compound	theory	remark	result
amorphous Si97Ti3 oxynitride with 23% N	ML-HSE06	a learned potential made the glass	estimated E_gap (incl. tail states) 3.68 eV
a-Si0.51Al0.49O1.298N0.305	ML-HSE06	a learned potential made the glass	estimated E_gap (incl. tail states) 4.66 eV
a-As41Te46S13	ML-r2SCAN+D3	a learned potential made the glass	estimated E_g excluding tail states 1.12 eV
a-Si28Te72	ML-r2SCAN+D3	a learned potential made the glass	estimated E_g excluding tail states 1.32 eV
a-As11Sb7Te82	ML-r2SCAN+D3	a learned potential made the glass	estimated E_g excluding tail states 0.85 eV
a-Ge2Si6Sb14Te78	ML-HSE06	a learned potential made the glass	estimated E_g excluding tail states 1.20 eV
amorphous As84Sr16 oxide	ML-r2SCAN	a learned potential made the glass	estimated E_gap (incl. tail states) 3.15 eV
a-(MgO)0.675(Ta2O5)0.325	ML-r2SCAN	a learned potential made the glass	estimated E_gap (incl. tail states) 3.87 eV
amorphous As73Ta27 oxide	ML-HSE06	a learned potential made the glass	estimated E_gap (incl. tail states) 4.48 eV
a-Ga41Te20S39	ML-HSE06	a learned potential made the glass	estimated E_g excluding tail states 2.24 eV
a-(SiO2)0.53(SrO)0.4(MgO)0.07	ML-HSE06	a learned potential made the glass	estimated E_gap (incl. tail states) 5.36 eV
a-(Sc2O3)0.587(Al2O3)0.248(TiO2)0.092(MgO)0.073	ML-r2SCAN	a learned potential made the glass	estimated E_gap (incl. tail states) 3.61 eV
amorphous Mg24.6Al14Si5.3O56.1	ML-r2SCAN	a learned potential made the glass	estimated E_gap (incl. tail states) 3.77 eV
a-Ge8As48Te44	ML-r2SCAN+D3	a learned potential made the glass	estimated E_g excluding tail states 1.08 eV
amorphous As53La47 oxide	ML-r2SCAN	a learned potential made the glass	estimated E_gap (incl. tail states) 3.83 eV
amorphous Al75Si14La11 oxide	ML-r2SCAN	a learned potential made the glass	estimated E_gap (incl. tail states) 4.20 eV